Neither calculated nor measured, every value below is a machine-learned model's estimate of what the named method would find. Some random noise has been added.

With the surrogate HSE06 functional, the pairing energy (isolated neutral defects minus neutral pair, positive if bound) for one Br atom in place of a host S atom as a nearest neighbour of an extra Ru atom on the monolayer in monolayer MoS2 works out to about 1.9 eV.
Question: For the nearest-neighbour configuration of Sn on the Al sublattice and In on the Al sublattice in AlN (P63mc) (remark: all defects neutral), what is the defect-pair binding energy in surrogate HSE06? Answer: about 0.9 eV.
The surrogate r2SCAN segregation energy (final minus initial energy as the dopant leaves the semiconductor interior for the best interface site) for the Fe_i defect at the SiGe(110) face beneath a layer of V5Si3 (remark: an idealized interface) is -3.1 eV.
We consider a vacancy with one P and three Bi on neighbouring lattice sites in germanium, for which the surrogate HSE06 total binding energy (fully separated minus clustered, neutral charge states throughout) is 6.2 eV.
In the surrogate HSE06 description of C occupying one O site next to an interstitial Ru atom in fluorite CeO2, the neutral-pair binding energy is about 3.0 eV.
The entry for one Cu atom in place of a host Zn atom as a nearest neighbour of the Sc-on-Zn substitution in ZnTe records the surrogate HSE06 association energy (energy released on pairing, with all species neutral) as 2.0 eV.
Surrogate r2SCAN puts the segregation energy (energy change on moving the dopant from inside the semiconductor to its most stable interface site) for Be on the Si sublattice at the buried interface of CaGe-covered SiGe(001) (remark: an idealized interface) at -0.8 eV.
Within the surrogate HSE06 approximation, the vacancy-dopant cluster binding energy (amount by which the neutral cluster lies below all its isolated neutral parts) for the dopant-decorated vacancy Be2GeV in Si (Fd-3m) takes the value about 3.8 eV.
In surrogate HSE06, the binding energy (drop in energy from two distant neutral defects to one neutral pair) associated with the nearest-neighbour configuration of one Zn atom in an interstitial position and a single P atom replacing Ge in Ge (Fd-3m) is 0.3 eV.
The entry for AlAs (F-43m) with the H_i defect sitting right next to a single Mg atom replacing Al records the surrogate HSE06 binding energy (neutral pair relative to its separate neutral parts, positive if bound) as 2.42 eV.
Based on surrogate HSE06, the binding energy (separated minus paired, all defects neutral) for the 1NN complex of Al substituting for Ge with the B interstitial in germanium is estimated at about 0.3 eV.
Surrogate HSE06 predicts the binding energy (drop in energy from two distant neutral defects to one neutral pair) for one Hf atom in an interstitial position as a nearest neighbour of the Co interstitial in BeO to be about 1.43 eV.
The pair stabilization energy (energy saved by combining two neutral defects into a neutral complex) obtained with surrogate HSE06 for the nearest-neighbour pair of a single Nb interstitial and one F atom in place of a host Ge atom in SiGe is about 2.4 eV.
We report the surrogate r2SCAN segregation energy (best interface site versus semiconductor bulk, negative values favour pile-up) for Ga on the Si sublattice sitting between the YCu5 film and the Si(001) surface (remark: an idealized interface) as about -0.9 eV.
